Learned estimates of DFT results for known or invented materials (not simulated directly)

With ML-r²SCAN, we obtain for ordered Ta1.5Nb1.5Rh [R32, No. 155] a reflectivity at 650 nm of 66.0 %.

Calculations on BaSrSnGeP2 [P21/m, No. 11] with ML-r2SCAN+rVV10 yield a reflectivity at 650 nm of 34.0 %.

With ML-r²SCAN, we obtain for MgRhSn2 [Cmcm, No. 63] a reflectivity at 650 nm of 53.6 %.

With ML-r²SCAN, we obtain for Sr2RhIr3Si4 [P-4m2, No. 115] a reflectivity at 650 nm of 60.2 %.